# Properties predicted by machine learning for materials that may not exist (not calculations)

Compound & Symmetry & System & Theory & Remark & Result \\
\hline
HgAu$_2$Se$_2$ & C2/m, #12 & - & ML-r²SCAN+rVV10 & - & hole eff. mass 0.64 m_e \\
MgCo$_9$Si$_2$ & R3, #146 & - & ML-r²SCAN & - & heat of formation -0.09 eV atom⁻¹ \\
Li2CuSiC4 & C2/m & - & ML-r²SCAN & - & direction-averaged coefficient of linear thermal expansion (CLTE) at 300 K 14.1 10⁻⁶/K \\
Mg$_4$P$_6$N$_{12}$O & I$\bar{4}$3m, #217 & O vacancy & ML-DD-RSH-CAM & further charges may be stable & transition level ε(+1/0) measured from the VBM 3.17 eV \\
MoO(AsO$_4$) & Cc, #9 & - & ML-r²SCAN+U & without LO-TO splitting & highest phonon wavenumber at q = 0 (without LO–TO splitting) 998 cm⁻¹ \\
TlYIn$_2$I$_6$ & R3, #146 & (01$\bar{1}$5) facet & ML-r²SCAN+rVV10 & - & γ$_{surf}$ 0.18 J/m^2 \\
interface between Ca(111) and Al-ended V$_2$AlC(0001) (211 MAX type) & - & - & ML-r²SCAN+rVV10 & this method failed a lab check & work of interfacial separation per unit area 1.77 J/m^2 \\
mercuric molybdate & C2/c, #15 & - & ML-r²SCAN+rVV10 & - & bulk modulus B$_0$ 71 GPa \\